# Machine-learning estimates for known or invented materials (not calculations)

According to ML-r2SCAN+rVV10, amorphous Al2O3-SiO2-HfO2 (35.5 mol% SiO2 and 3.2 mol% HfO2, balance Al2O3) (remark: a learned potential made the glass) has a Young's modulus E of 134 GPa.
According to ML-r2SCAN+rVV10, amorphous Si46Hf35Ni19 oxynitride with 50% N (remark: a learned potential made the glass) has a Young's modulus E of 146 GPa.
According to ML-r2SCAN+rVV10, amorphous In2O3-Al2O3-ZnO (27.7 mol% In2O3 and 26.2 mol% Al2O3, balance ZnO) (remark: a learned potential made the glass) has a Young's modulus E of 110 GPa.
At the ML-r2SCAN level, amorphous Fe58B35Nb7 (remark: a learned potential made the glass; the modulus is about 15% above a fully relaxed glass's) shows a Young's modulus E of 212 GPa.
According to ML-r2SCAN+rVV10, amorphous In2O3-Ga2O3-ZnO-SiO2 (16.8 mol% ZnO, 15.1 mol% SiO2 and 13.4 mol% Ga2O3, balance In2O3) (remark: a learned potential made the glass) has a Young's modulus E of 104 GPa.
At the ML-r2SCAN+rVV10 level, amorphous ZrO2-HfO2-SrO (41 mol% HfO2 and 5 mol% SrO, balance ZrO2) (remark: a learned potential made the glass) shows a Young's modulus E of 137 GPa.
According to ML-r2SCAN+rVV10, amorphous Nb53Hf24La18Ti5 oxide (remark: a learned potential made the glass) has a Young's modulus E of 89 GPa.
At the ML-r2SCAN+rVV10 level, amorphous SnO2-GeO2-MgO-In2O3 (40.4 mol% GeO2, 12.4 mol% MgO and 3.6 mol% In2O3, balance SnO2) (remark: a learned potential made the glass) shows a Young's modulus E of 102 GPa.